We used a machine-learned model to estimate what the named method would give for every value below; these are not calculations or measurements. Some random noise has been added.

If ML-predicted HSE06 is used for a pair of adjacent defects in wurtzite AlN comprising the Al interstitial and an extra Co atom between lattice sites, the resulting defect binding energy (pair and separate parts all uncharged, positive means bound) is 0.6 eV.
With ML-predicted HSE06, the binding energy (energy released when two neutral defects form a neutral pair) for the Sb-on-O substitution paired with the O vacancy at nearest-neighbour distance in SrTiO3 (I4/mcm) is 2.8 eV.
For C at an interstitial site and the Nb_i defect on neighbouring sites in zinc-blende ZnSe, we find the ML-predicted HSE06 defect-pair binding energy (all species neutral, positive for attraction) to be about 4.32 eV.
For a system consisting of a complex of Fe at an interstitial site and the Sb_Se substitutional defect at nearest-neighbour separation in WSe2 (P63/mmc) (remark: all defects neutral), the ML-predicted HSE06 defect-pair binding energy is 1.53 eV.
For the binding energy (drop in energy from two distant neutral defects to one neutral pair) of the Nb_i defect in the first coordination shell of As at a site normally held by Ga in zinc-blende GaP, ML-predicted HSE06 yields 1.30 eV.
Evaluating the neutral complex binding energy for an extra Ag atom between lattice sites and the Nb_Ti substitutional defect on neighbouring sites in anatase TiO2 with ML-predicted HSE06 gives 0.2 eV.
For reference, the ML-predicted HSE06 pairwise binding energy for a pair of adjacent defects in Al2O3 (R-3c) comprising an interstitial C atom and Sb substituting for O (remark: all defects neutral) is 3.9 eV.
Modelling Ti occupying one Mo site adjacent to the O_i defect in bulk 2H-MoS2 with ML-predicted HSE06, one finds that the neutral binding energy (referenced to the two isolated neutral defects, positive if pairing is favoured) is 0.0 eV.
ML-predicted HSE06 | a defect pair in 4H-SiC with Cr substituting for Si next to one Cu atom in place of a host Si atom (remark: all defects neutral) | pairwise binding energy | 1.68 eV
The ML-predicted HSE06 data give the pair binding strength (energy by which the neutral pair lies below its separate neutral constituents) for the nearest-neighbour pair of a single Pd interstitial and substitutional Cu on the N site in orthorhombic Si2N2O as 4.1 eV.
Evaluating the binding energy (energy released when two neutral defects form a neutral pair) for ZnS with Cu at an interstitial site sitting right next to C substituting for S with ML-predicted HSE06 gives 3.6 eV.
If you need the pair binding energy (energy of the isolated neutral defects minus that of the neutral pair) for the Br-on-O substitution adjacent to an interstitial Cu atom in polar orthorhombic HfO2, ML-predicted HSE06 gives -0.1 eV.
Entry for a single Mo interstitial adjacent to a single As atom replacing C in diamond: ML-predicted HSE06 defect-pair binding energy (all species neutral, positive for attraction) = about 1.30 eV.
In the case of a pair of adjacent defects in SnO comprising one Ru atom in an interstitial position and interstitial Sc, the binding energy (drop in energy from two distant neutral defects to one neutral pair) from ML-predicted HSE06 is 0.74 eV.
The binding energy that ML-predicted HSE06 assigns to Sc at a site normally held by Zn paired with the Sr_Zn substitutional defect at nearest-neighbour distance in ZnTe (F-43m) (remark: all defects neutral) is about 0.61 eV.
The ML-predicted HSE06 prediction for the defect binding energy (pair and separate parts all uncharged, positive means bound) of La on the Sn sublattice directly beside the Sn vacancy in rutile SnO2 is -0.17 eV.
For a single Li interstitial with one La atom in place of a host Ti atom as its nearest neighbour in anatase TiO2, the pairing energy (isolated neutral defects minus neutral pair, positive if bound) expected from ML-predicted HSE06 is 3.14 eV.
